Predictions of a model fitted to DFT for known or invented materials.

| Crystal | Symmetry | System | Theory | Result |
|---|---|---|---|---|
| cubic La-Ir-Cu compound LaIrCu4 | #216 | - | ML-r2SCAN meta-GGA | real part of the dielectric constant at a wavelength of 633 nm 1.2 |
| orthorhombic Mg-Ag-Au compound MgAgAu | #63 | - | ML-r2SCAN meta-GGA | DOS at the Fermi level 0.267 per eV per atom |
| trigonal lithium titanium fluoride Li2TiF6 | #163 | - | ML-r2SCAN+U | ω_max 703 cm^-1 |
| tetragonal V-Cr-Mn compound V3CrMn2 | #123 | - | ML-r2SCAN meta-GGA | spectral width of the hyperbolic regime 0.000 eV |
| orthorhombic magnesium gallium carbide MgGa2C2 | #58 | - | ML-r2SCAN meta-GGA | polaronic binding energy of a hole 57 meV |
| trigonal In-Hf-Zn compound In5HfZn6 | #164 | - | ML-r2SCAN meta-GGA | Pugh's ductility index (B/G) 2.87 |
| GdCr2Si2 | I4/mmm | - | ML-r2SCAN meta-GGA | lowest bare plasma energy over all polarisations 2.87 eV |
| CaScPt2Ga4 | Amm2 | - | ML-r2SCAN meta-GGA | interband ε2 at 2 eV 18.6 |
| monoclinic Rb3Nb(O2)4 | #9 | - | ML-r2SCAN meta-GGA | highest infrared-active longitudinal optical mode frequency 936 cm^-1 |
| triclinic C11H11NO4 | #2 | - | ML-r2SCAN+rVV10 | elastic tensor component C13 11 GPa |
| hexagonal Y-Mg-Cu-Au compound Y15Mg10Cu12Au8 | #194 | - | ML-r2SCAN meta-GGA | interband ε2 at 3 eV 7.9 |
| monoclinic nickel hafnium sulfide NiHfS3 | #12 | - | ML-r2SCAN+rVV10 | absorption cross section per unit volume of a small sphere in water from 700 to 1350 nm 5.25 μm²/μm³ |
| triclinic Ca-Mg-Zn-Pd compound Ca3Mg9Zn2Pd4 | #2 | - | ML-r2SCAN meta-GGA | interband ε2 at 1.5 eV 15.8 |
| tetragonal CaCrO4(101) covered by rhombohedral PtCoO2(0001) | - | - | ML-r2SCAN+rVV10 | interfacial dipole energy 1.71 eV |
| tetragonal magnesium strontium zinc nitride MgSrZnN2 | #107 | - | ML-HSE06 hybrid DFT | n_max − n_min 0.353 |
| half-Heusler YPtBi | - | - | ML-revTPSS | theoretical density 11.2 g/cm3 |
| monoclinic C17H16BrNO2 | #4 | - | ML-HSE06 hybrid DFT | estimated minimum direct band gap 4.09 eV |
| (0001)-oriented hexagonal Y6TiBeGe3O18 surface | #187 | - | ML-r2SCAN meta-GGA | estimated forbidden gap width at the crystal surface 3.33 eV |
| K3Ge8S12F11 | Cm | - | ML-HSE06 hybrid DFT | estimated minimum vertical band gap in the presence of SOC 3.93 eV |
| rhombohedral MnZn12Ge2Pd3Rh9 | #160 | - | ML-r2SCAN meta-GGA | magnetisation μ0M 0.132 T |
| Zr4NiBi2 | I4/mcm | - | ML-r2SCAN meta-GGA | mean imaginary dielectric constant ε₂ due to interband transitions at wavelengths of 800 to 2500 nm 31.6 |
| tetragonal Rb2Cs2OI2 | #139 | - | ML-r2SCAN+rVV10 | electron density-of-states effective mass 0.36 m0 |
| tetragonal AlSiPO6 | #102 | I_i center | ML-r2SCAN, against HSE06's band edges | min(ET − EV, EC − ET) for the deepest defect level 2.58 eV |
| orthorhombic Er-Rh-Zn compound Er2Rh2Zn | #71 | - | ML-r2SCAN meta-GGA | electronic density of states at the Fermi level N(EF) 0.498 per eV per atom |
| triclinic Se13H10F3PO2 | #2 | - | ML-r2SCAN+rVV10 shifted to the HSE06 gap | zero-frequency electronic birefringence Δn(0) 0.28 |
| orthorhombic sodium chromium fluoride NaCrF4 | #65 | - | ML-r2SCAN+U | mh* along c 7.5 m0 |
| monoclinic AgCd2AlSe2S2 | #8 | - | ML-r2SCAN+rVV10 and r2SCAN | largest squared thickness coupling factor 2.30 % |
| orthorhombic magnesium aluminum boride MgAlB6 | #68 | - | ML-GGA-PBEsol | estimated minimum direct band gap 0.66 eV |
| monoclinic ordered Hg0.5Zn0.5O | #8 | - | ML-r2SCAN meta-GGA | maximum longitudinal piezoelectric voltage coefficient g33* 95 mV m/N |
| orthorhombic Rh-Ir-Zn compound Rh2IrZn8 | #71 | - | ML-r2SCAN meta-GGA | interband ε2 at 5 eV 9.2 |
| tetragonal Zr-Ru-Au compound Zr2RuAu | #123 | - | ML-r2SCAN meta-GGA | shear wave velocity 1.97 km s⁻¹ |
| CsLuCaS3 | Cmcm | - | ML-DD-r2SCANH with spin-orbit coupling | excess of the smallest direct bandgap over the fundamental bandgap at the DD-r2SCANH level 0.265 eV |